Estimated by a model fitted to DFT

[ML-HSE06 hybrid DFT] baddeleyite (zirconium oxide), complex of In incorporated on the Zr sublattice and La incorporated on the Zr sublattice (InZr–LaZr): association energy (energy released on pairing) for neutral pair from neutral constituents = 1.27 eV
[estimated HSE06 hybrid DFT] 4H-SiC (space group P63mc), N on C's site next to Zn on Si's site: association energy (energy released on pairing) for Fermi energy at mid-gap = 1.81 eV
[ML-estimated HSE06 hybrid DFT] monoclinic hafnium dioxide (space group No. 14), complex of Al incorporated on the Hf sublattice and N at an interstitial site (Al_Hf–N_i): association energy (energy released on pairing) for Al_Hf (q = -1) + N_i (q = +1) ⇌ (Al_Hf–N_i) (q = 0) = 1.38 eV
[ML-predicted HSE06 hybrid DFT] alpha-Al2O3 (space group R-3c), Mn on Al's site next to interstitial H: association energy (energy released on pairing) for Mn_Al (q = +1) + H_i (q = +1) ⇌ (Mn_Al–H_i) (q = +2) = -0.23 eV
[estimated HSE06 hybrid DFT] gallium(III) nitride, complex of Mn incorporated on the Ga sublattice and Zn incorporated on the Ga sublattice (MnGa–ZnGa): association energy (energy released on pairing) for Mn_Ga (q = +1) + Zn_Ga (q = -1) ⇌ (Mn_Ga–Zn_Ga) (q = 0) = 0.67 eV